# Surrogate-model predictions

formula  symmetry  method  result
Mg6IrPt2  #164  ML-r²SCAN  unscreened plasma energy (minimum over polarisation directions) 4.84 eV
Au4(SO4)Se  P21/m  ML-r²SCAN  mass density 8.91 g/cm^3
CaLa2Ni9  #166  ML-r²SCAN  ħω of the lowest plasmon 10.7 eV
CuTiMo2  P-3m1  ML-r²SCAN  worst-axis ρ_0λ 11.6 ×10⁻¹⁶ Ω m²
Sc6Bi3Sb2Te  C2/m  ML-r2SCAN+rVV10  ħω of the lowest plasmon 15.8 eV
Ba5LaGe2  #140  ML-r²SCAN  atomisation energy per atom 3.17 eV/atom
H4SeO5(100)  #15  ML-r²SCAN  tensile surface stress τ averaged over in-plane directions 0.19 N/m
Ba4C3O10  #42  ML-r²SCAN  electron density-of-states effective mass 1.21 m0